Surrogate-model predictions

2H-AlN, Fe–vacancy defect pair (FeAl–VN) by estimated HSE06 hybrid DFT (remark: shallow levels aren't counted) -> E<sub>c</sub> − ε(0/+1) 3.43 eV
ZrSiO4 (I41/amd), F on O's site next to Ga on Zr's site by ML-predicted HSE06 hybrid DFT (remark: shallow levels aren't counted) -> E<sub>c</sub> − ε(0/+1) 6.13 eV